Estimates for ideal, clean interfaces

We ran surrogate r2SCAN+rVV10 on orthorhombic BeSiN2(010) with a tetragonal TiSb2(110) overlayer (remark: this method failed a lab check: work of separation) and found that its interface separation energy is 1.4 J/m². We ran surrogate r2SCAN+rVV10 on orthorhombic PtGe2(101) with a tetragonal V8N(100) overlayer and found that its interface separation energy is 4 J/m². We ran surrogate r2SCAN+rVV10 on P63/mmc TiSe(10-10) on P4/mmm TaRu(110) and found that its interface separation energy is 2.6 J/m². We ran surrogate r2SCAN+rVV10 on P63/mmc Cd(10-10) on P42/mnm RuO2(101) and found that its interface separation energy is 1.2 J/m². When cubic Co2MnSn(100) with a cubic Ca(110) overlayer is calculated with surrogate r2SCAN+rVV10, the interface separation energy is 2.8 J/m². We ran surrogate r2SCAN+rVV10 on P-62m TaN(10-11) on Pm-3m TmMg(110) and found that its interface separation energy is 3.2 J/m². We ran surrogate r2SCAN+rVV10 on the Sc(0001)/V2C(111) interface (remark: this method has passed no lab check, and failed one on pairs that react) and found that its work of interfacial separation per unit area is 3.6 J/m². We ran surrogate r2SCAN+rVV10 on Pnma PtSi(011) on Fm-3m Co(111) and found that its interface separation energy is 3.3 J/m². We ran surrogate r2SCAN+rVV10 on P63/mmc Ti(0001) on F-43m GaSb(111)B (remark: this method failed a lab check: work of separation) and found that its interface separation energy is 3 J/m². When hexagonal Zr2N2S(0001) with a rhombohedral Cs2O(0001) overlayer is calculated with surrogate r2SCAN+rVV10, the interface separation energy is 0.5 J/m². We ran surrogate r2SCAN+rVV10 on tetragonal KrF2(112) with a tetragonal ZrH2(101) overlayer (remark: this method failed a lab check: work of separation) and found that its interface separation energy is 5.6 J/m². When the Y(0001)/Ca-terminated CaSnO3(010) interface is calculated with surrogate r2SCAN+rVV10 (remark: this method failed a lab check: a work of adhesion's change between two substrates), the work of interfacial separation per unit area is 1.8 J/m². We ran surrogate r2SCAN+rVV10 on cubic MgPd(100) with a hexagonal BaAg5(0001) overlayer and found that its interface separation energy is 2.4 J/m². We ran surrogate r2SCAN+rVV10 on rhombohedral Bi(0001) with a cubic Cs(110) overlayer and found that its interface separation energy is 0.5 J/m². When the Au(001)/Ta3N5(110) interface is calculated with surrogate r2SCAN+rVV10 (remark: this method failed its lab check), the work of interfacial separation per unit area is 1.1 J/m². When tetragonal ZnF2(100) with a triclinic Te3SeO8(001) overlayer is calculated with surrogate r2SCAN+rVV10, the interface separation energy is 0.3 J/m². When cubic Pd(110) with a cubic TiRu(100) overlayer is calculated with surrogate r2SCAN+rVV10, the interface separation energy is 5.6 J/m². We ran surrogate r2SCAN+rVV10 on R-3m PtCoO2(0001) on Pnma SrCaSi(001) (remark: this method failed a lab check: work of separation) and found that its interface separation energy is 4.1 J/m². We ran surrogate r2SCAN+rVV10 on monoclinic Ta2O5(110) with a cubic BeTe(110) overlayer and found that its interface separation energy is 0.5 J/m². When I4/mmm Ca4As2O(001) on Pm-3m KMgF3(100) is calculated with surrogate r2SCAN+rVV10, the interface separation energy is 0.6 J/m². We ran surrogate r2SCAN+rVV10 on I4/mmm MoSi2(101) on P-3m1 PtSe2(0001) and found that its interface separation energy is 0.8 J/m². When orthorhombic Ru5Si3(010) with an orthorhombic HfGe2(010) overlayer is calculated with surrogate r2SCAN+rVV10, the interface separation energy is 3.4 J/m². When orthorhombic NiFe2O4(100) [spinel (110)] with a cubic Ni3Si(110) overlayer is calculated with surrogate r2SCAN+rVV10 (remark: this method failed a lab check: work of separation), the interface separation energy is 2.5 J/m². When monoclinic MgWO4(110) with an orthorhombic Sr2GeSe4(010) overlayer is calculated with surrogate r2SCAN+rVV10, the interface separation energy is 0.7 J/m². When P-62m Pd2Si(11-21) on P42/mnm FeF2(101) is calculated with surrogate r2SCAN+rVV10 (remark: this method failed a lab check: work of separation), the interface separation energy is 1 J/m². We ran surrogate r2SCAN+rVV10 on rhombohedral NaScO2(0001) with an orthorhombic Si2N2O(110) overlayer and found that its interface separation energy is 1.5 J/m². We ran surrogate r2SCAN+rVV10 on cubic Rb3AuO(110) with a monoclinic HfSe3(001) overlayer and found that its interface separation energy is 0.4 J/m². When tetragonal Ta2Ni(211) with an orthorhombic NiGe(101) overlayer is calculated with surrogate r2SCAN+rVV10, the interface separation energy is 4.2 J/m². When monoclinic TaSb2(20-1) with an orthorhombic Cu3Sn(100) overlayer is calculated with surrogate r2SCAN+rVV10, the interface separation energy is 1.5 J/m². When C2/m TaAs2(20-1) on Im-3m Mo(110) is calculated with surrogate r2SCAN+rVV10, the interface separation energy is 3.6 J/m². We ran surrogate r2SCAN+rVV10 on cubic TiPtGe(110) with a hexagonal Ti5Si3(10-10) overlayer (remark: this method failed a lab check: work of separation) and found that its interface separation energy is 3.9 J/m². We ran surrogate r2SCAN+rVV10 on trigonal BaMg2As2(0001) with a cubic TiRu(100) overlayer (remark: this method failed a lab check: work of separation) and found that its interface separation energy is 2.3 J/m².